ML-r2SCAN+U+rVV10 gives FrLi2FeNiBr8 (P42) a ΔE_f of -1.2 eV/atom.
ML-r2SCAN+rVV10 predicts that tetraphosphorus hexasulfide (P21/c) has a ΔE_f of -0.2 eV/atom.